Surrogate-model predictions

hexagonal NbAu2(11-20) deposited on orthorhombic PdSe2(001) / ML-r²SCAN+rVV10 (remark: this method failed a lab check: work of separation) / interface separation energy 1.7 J/m2
body-centered cubic W(100) deposited on rhombohedral PtTe(0001) / ML-r²SCAN+rVV10 / interface separation energy 2.5 J/m2
rhombohedral KDyS2(0001) deposited on cubic Si(111) / ML-r²SCAN+rVV10 / interface separation energy 0.5 J/m2
Pm-3n Mo3Ge(100) on P4/mbm YB4(001) / ML-r²SCAN+rVV10 / interface separation energy 4.5 J/m2
orthorhombic Ti3B4(001) deposited on fcc Cu(100) / ML-r²SCAN+rVV10 / interface separation energy 3.1 J/m2
rhombohedral Ni3C(11-23) deposited on tetragonal CuAlS2(103) / ML-r²SCAN+rVV10 (remark: this method failed a lab check: work of separation) / interface separation energy 2.1 J/m2
interface between Sr(111) and AlN(10−10) / ML-r²SCAN+rVV10 (remark: this method failed its lab check) / work of interfacial separation per unit area 1.6 J/m2
orthorhombic ScGe(111) deposited on orthorhombic Ru5Si3(010) / ML-r²SCAN+rVV10 / interface separation energy 3.1 J/m2
interface between Ag(001) and Ta2C(0001) / ML-r²SCAN+rVV10 (remark: this method has passed no lab check, and failed one on pairs that react) / work of interfacial separation per unit area 3.3 J/m2
half-Heusler HoNiSb(110) deposited on cubic YNiBi(110) / ML-r²SCAN+rVV10 / interface separation energy 2.7 J/m2
hexagonal PtSb(10-10) deposited on D019 Ti3Al(0001) / ML-r²SCAN+rVV10 / interface separation energy 3 J/m2
hexagonal Zr(0001) deposited on cubic BaMoO3(100) / ML-r²SCAN+rVV10 / interface separation energy 3.7 J/m2